A fitted model's guesses for possibly hypothetical materials (not calculations)

ML-r2SCAN+U gives K4PbTiO6 (space group C2/m) a formation energy from the elements of -2.01 eV/atom.
ML-r2SCAN+rVV10 predicts that Ca2VSb2Te6HF2 (space group R-3m) has a formation energy from the elements of -1.28 eV/atom.
ML-DFT-r2SCAN predicts that Ca2YTi9Ga19 (space group Immm) has a formation energy from the elements of -0.53 eV/atom.
ML-DFT-r2SCAN gives Hf2Mg3Sc5AlRh8 (space group Cm) a formation energy from the elements of -0.84 eV/atom.
ML-DFT-r2SCAN gives CaAu3Ga (space group P1) a formation energy from the elements of -0.54 eV/atom.
ML-DFT-r2SCAN predicts that Ta3Nb7 (space group C2/m) has a formation energy from the elements of 0.00 eV/atom.
ML-DFT-r2SCAN gives ScIrGa4 (space group Cmcm) a formation energy from the elements of -0.57 eV/atom.
ML-DFT-r2SCAN predicts that Sr2PdZn3Ga4 (space group P-4m2) has a formation energy from the elements of -0.46 eV/atom.
ML-r2SCAN+rVV10 predicts that Zr6AlInN2 (space group R3) has a formation energy from the elements of -1.00 eV/atom.
ML-DFT-HSE06 gives AlSbO3 (space group Pnma) a formation energy from the elements of -2.03 eV/atom.
ML-r2SCAN+rVV10 gives C6H9ClS2O2 (space group C2/c) a formation energy from the elements of -0.25 eV/atom.
ML-r2SCAN+rVV10 predicts that K5Tl(CN)4 (space group P42/mnm) has a formation energy from the elements of -0.34 eV/atom.
ML-DFT-r2SCAN gives Nb2Sb3Pt3 (space group Pm) a formation energy from the elements of -0.48 eV/atom.
ML-r2SCAN+U gives BiFe7O12 (space group Im-3) a formation energy from the elements of -1.61 eV/atom.
ML-DFT-r2SCAN predicts that Ti3V2As3 (space group P63/mcm) has a formation energy from the elements of -0.83 eV/atom.
ML-DFT-r2SCAN predicts that Ca2OI2 (space group Pnma) has a formation energy from the elements of -2.36 eV/atom.
ML-BEEF-vdW gives Sc20Si3Pd2Au5C10 (space group P63/mmc) a formation energy from the elements of -0.72 eV/atom.
ML-r2SCAN+U predicts that Sr7Cu8SnO16 (space group C2) has a formation energy from the elements of -1.86 eV/atom.
ML-DFT-r2SCAN predicts that Hf4Zr2FeGe3 (space group Cmmm) has a formation energy from the elements of -0.61 eV/atom.
ML-DFT-r2SCAN gives LuIrH3 (space group Cmcm) a formation energy from the elements of -0.63 eV/atom.
ML-DFT-r2SCAN gives Bi3IrO7 (space group P-1) a formation energy from the elements of -1.14 eV/atom.
ML-r2SCANh gives Na5TaGaTc3O17 (space group C2/m) a formation energy from the elements of -1.97 eV/atom.
ML-r2SCAN+rVV10 gives K2RbCe3Cu3Se9 (space group Cmcm) a formation energy from the elements of -1.44 eV/atom.
ML-r2SCAN+rVV10 predicts that K4CoIr3S8 (space group R-3m) has a formation energy from the elements of -0.83 eV/atom.